Approximate values from a learned model for materials that may not exist

Within ML-r²SCAN+rVV10 shifted to the HSE06 gap, PdSnS3 (space group C2/m) is found to have a 589 nm absorption coefficient due to k-conserving transitions of 0.1 per μm. TlLi2SbCl8 (space group C2/c) was studied in ML-r²SCAN+rVV10 shifted to the HSE06 gap, where its 589 nm absorption coefficient due to k-conserving transitions equals 0.0 per μm. Na₃SeS₂ (space group P6̄2m) was studied in ML-r²SCAN+rVV10 shifted to the HSE06 gap, where its 589 nm absorption coefficient due to k-conserving transitions equals 0.1 per μm. Within ML-r²SCAN+rVV10 shifted to the HSE06 gap, CsTlAg2Cl4 (space group I222) is found to have a 589 nm absorption coefficient due to k-conserving transitions of 0.0 per μm. Ac₂Sn₂O₇ (space group Fd3̄m) was studied in ML-r²SCAN shifted to the HSE06 gap, where its 589 nm absorption coefficient due to k-conserving transitions equals 0.0 per μm. CdIn₂Br₈ (space group Pc) was studied in ML-r²SCAN+rVV10 shifted to the HSE06 gap, where its 589 nm absorption coefficient due to k-conserving transitions equals 0.0 per μm. Within ML-r²SCAN shifted to the HSE06 gap + spin-orbit coupling, Cs4PbSi2S6 (space group C2) is found to have a 589 nm absorption coefficient due to k-conserving transitions of 0.0 per μm. Within ML-r²SCAN shifted to the HSE06 gap, CaHf₂SO₈ (space group Cmmm) is found to have a 589 nm absorption coefficient due to k-conserving transitions of 0.0 per μm. K₄Pd₂GeSi₉S₂₄ (space group P4/n) was studied in ML-r²SCAN shifted to the HSE06 gap, where its 589 nm absorption coefficient due to k-conserving transitions equals 0.0 per μm. Within ML-r²SCAN+rVV10 shifted to the HSE06 gap, Cs3NaO2 (space group Ibam) is found to have a 589 nm absorption coefficient due to k-conserving transitions of 0.0 per μm. Within ML-r²SCAN+rVV10 shifted to the HSE06 gap, La₂CaS₄ (space group C2/m) is found to have a 589 nm absorption coefficient due to k-conserving transitions of 0.0 per μm. C₁₃H₉CoBrO₅ (space group Imma) was studied in ML-r²SCAN+rVV10 shifted to the HSE06 gap, where its 589 nm absorption coefficient due to k-conserving transitions equals 0.0 per μm.